Estimated by a model fitted to DFT

## ferroelectric orthorhombic HfO2, Sn occupying one Hf site immediately neighbouring the Sr-on-Hf substitution
ML-predicted HSE06 results
association energy for Sn_Hf(-2) + Sr_Hf(-2) → Sn_Hf–Sr_Hf(-4): -0.34 eV

## 4H-SiC in P63mc, As on C's site next to vanadium (V, which isn't a vacancy) on Si's site
ML-predicted hybrid DFT (HSE06) results
remark: shallow levels aren't counted
(2+/1+) double donor level above the valence band: 0.66 eV